formula & method & remark & result \\
\hline
BiInO3/KNbO3 on PbTiO3(001) & an ML model of a dielectric-dependent hybrid + SOC & this method failed a lab check & valence-band offset (BiInO$_{3}$ minus KNbO$_{3}$) 0.74 eV \\
β-(In$_{0.125}$Ga$_{0.875}$)$_{2}$O$_{3}$/β-Al$_{1.25}$In$_{0.25}$Ga$_{0.5}$O$_{3}$ interface grown on β-Ga$_{2}$O$_{3}$($\bar{2}$01) & an ML model of a dielectric-dependent hybrid + SOC & this method failed a lab check & valence-band offset (β-In$_{0.25}$Ga$_{1.75}$O$_{3}$ minus β-Al$_{1.25}$In$_{0.25}$Ga$_{0.5}$O$_{3}$) 0.28 eV \\
β-(In$_{0.125}$Ga$_{0.875}$)$_{2}$O$_{3}$/β-Al$_{0.25}$In$_{0.25}$Ga$_{1.5}$O$_{3}$ interface grown on β-Al$_{0.25}$Ga$_{1.75}$O$_{3}$(010) & an ML model of a dielectric-dependent hybrid + SOC & this method failed a lab check & valence-band offset (β-In$_{0.25}$Ga$_{1.75}$O$_{3}$ minus β-Al$_{0.25}$In$_{0.25}$Ga$_{1.5}$O$_{3}$) -0.04 eV \\
SrZrO$_{3}$/Sr$_{0.5}$Ca$_{0.5}$TiO$_{3}$ interface grown on SrTiO$_{3}$(001) & an ML model of a dielectric-dependent hybrid + SOC & this method failed a lab check & valence-band offset (SrZrO$_{3}$ minus Sr$_{0.5}$Ca$_{0.5}$TiO$_{3}$) -0.65 eV \\
β-Al0.75Ga1.25O3/β-Al0.5In0.5GaO3 on β-AlIn0.25Ga0.75O3(001) & an ML model of a dielectric-dependent hybrid + SOC & this method failed a lab check & valence-band offset (β-Al$_{0.75}$Ga$_{1.25}$O$_{3}$ minus β-Al$_{0.5}$In$_{0.5}$GaO$_{3}$) -0.31 eV \\
Sr$_{0.5}$Ca$_{0.5}$HfO$_{3}$/SrZr$_{0.25}$Ge$_{0.75}$O$_{3}$ interface grown on BiScO$_{3}$(001) & an ML model of a dielectric-dependent hybrid + SOC & this method failed a lab check & valence-band offset (Sr$_{0.5}$Ca$_{0.5}$HfO$_{3}$ minus SrZr$_{0.25}$Ge$_{0.75}$O$_{3}$) -0.54 eV \\
BiYO$_{3}$/SrHfO$_{3}$ interface grown on LaGaO$_{3}$(001) & an ML model of a dielectric-dependent hybrid + SOC & this method failed a lab check & valence-band offset (BiYO$_{3}$ minus SrHfO$_{3}$) 1.49 eV \\
β-Al0.25In0.5Ga1.25O3/β-Al0.75In0.25GaO3 on β-Al0.5Ga1.5O3(−201) & an ML model of a dielectric-dependent hybrid + SOC & this method failed a lab check & valence-band offset (β-Al$_{0.25}$In$_{0.5}$Ga$_{1.25}$O$_{3}$ minus β-Al$_{0.75}$In$_{0.25}$GaO$_{3}$) 0.34 eV \\
LaIn$_{0.25}$Lu$_{0.75}$O$_{3}$/Ba$_{0.5}$Ca$_{0.5}$SnO$_{3}$ interface grown on LaScO$_{3}$(001) & an ML model of a dielectric-dependent hybrid + SOC & this method failed a lab check & valence-band offset (LaIn$_{0.25}$Lu$_{0.75}$O$_{3}$ minus Ba$_{0.5}$Ca$_{0.5}$SnO$_{3}$) 1.15 eV \\
La$_{0.5}$Y$_{0.5}$ScO$_{3}$/BaSnO$_{3}$ interface grown on SrZr$_{0.25}$Ti$_{0.75}$O$_{3}$(001) & an ML model of a dielectric-dependent hybrid + SOC & this method failed a lab check & valence-band offset (La$_{0.5}$Y$_{0.5}$ScO$_{3}$ minus BaSnO$_{3}$) 0.69 eV \\
LaScO$_{3}$/SrSnO$_{3}$ interface grown on SrTiO$_{3}$(001) & an ML model of a dielectric-dependent hybrid + SOC & this method failed a lab check & valence-band offset (LaScO$_{3}$ minus SrSnO$_{3}$) 0.83 eV \\
K0.5Ag0.5TaO3/PbZr0.75Ti0.25O3 on NdScO3(001) & an ML model of a dielectric-dependent hybrid + SOC & this method failed a lab check & valence-band offset (K$_{0.5}$Ag$_{0.5}$TaO$_{3}$ minus PbZr$_{0.75}$Ti$_{0.25}$O$_{3}$) -0.73 eV \\